Estimates, from a fitted model

Columns: ML-estimated ionization potential [electron volts]; ML-estimated volume per atom [Å³]; ML-estimated forbidden gap [eV]
Cs3K6GaSb3As: 2.1 40 0.81
NiCNO: 6.9 11.1 2.71
ZnH$_4$C$_4$Cu$_4$N$_6$: 6.2 13.2 3.44
Cs$_3$Sb$_2$H$_9$ (space group P-3m1, #164): 4.4 23 2.91
Cs$_2$Ba$_3$Zn$_8$Sb$_2$P$_6$: 3.1 25 0.66
CH$_6$OAlBr$_3$ (space group Pm-3m, #221): 6.9 16.5 4.95
zinc mercury sulfide Zn$_{0.1}$Hg$_{0.9}$S: 6.4 24 1.29
TlFeAgF6: 7.3 15.2 2.56